Surrogate-model predictions

Within ML-estimated HSE, the Mn-As pair (Mn_Al–As_N) in wurtzite AlN in P63mc is found to have a binding energy of the complex (positive means attraction) for (As_N–Mn_Al)^+ formed from As_N^0 + Mn_Al^+ of 1.36 eV.

Within ML-HSE, the Be-W pair (Be_i–W_Si) in sinoite (Si2N2O) is found to have a binding energy of the complex (positive means attraction) for neutral defects of 1.6 eV.

Hf on Al's site next to interstitial Co in alpha-Al2O3 in R-3c was studied in ML-HSE, where its binding energy of the complex (positive means attraction) for (Hf_Al–Co_i)^2- formed from Hf_Al^- + Co_i^- equals 1.53 eV.

The La-C pair (La_Ti–C_O) in anatase TiO2 was studied in surrogate HSE, where its binding energy of the complex (positive means attraction) for (C_O–La_Ti)^- formed from C_O^0 + La_Ti^- equals 0.26 eV.

The Sn-Ge pair (Sn_Si–Ge_Si) in β-Si3N4 in P63/m was studied in estimated HSE, where its binding energy of the complex (positive means attraction) for (Ge_Si–Sn_Si)^2- formed from Ge_Si^0 + Sn_Si^2- equals 0.07 eV.

Within ML-estimated r²SCAN, vacancy-mediated Fe diffusion on the Si sublattice in NiSi in Pnma (orthorhombic) is found to have a migration barrier of 1.74 eV.

The Sb-C pair (Sb_W–C_Se) in 2H-WSe2 in P63/mmc was studied in surrogate HSE (remark: shallow levels aren't counted), where its charge-state transition level (-/2-) referenced to the VBM equals 1.13 eV.

Within estimated HSE, Sb on Sn's site next to interstitial Co in rutile SnO2 in P42/mnm (remark: shallow levels aren't counted) is found to have a charge-state transition level (4+/3+) referenced to the VBM of 0.2 eV.

Within surrogate HSE, the Zr-Si pair (Zr_i–Si_Zr) in monoclinic ZrO2 in P21/c is found to have a binding energy of the complex (positive means attraction) for (Si_Zr–Zr_i)^- formed from Si_Zr^- + Zr_i^0 of 2.17 eV.

Within ML-predicted HSE, Mo on Ga's site next to W on Ga's site in beta-Ga2O3 in C2/m (remark: shallow levels aren't counted) is found to have a charge-state transition level (+/0) under the CBM of 0.74 eV.

The Nb-Be pair (Nb_Ga–Be_Ga) in zinc-blende GaSb in F-43m was studied in ML-estimated HSE, where its binding energy of the complex (positive means attraction) for E_F = E_v + E_g/2 equals 0.02 eV.

The Co-Ca pair (Co_i–Ca_Ga) in wurtzite GaN in P63mc was studied in estimated HSE (remark: shallow levels aren't counted), where its charge-state transition level (2+/+) referenced to the VBM equals 0.52 eV.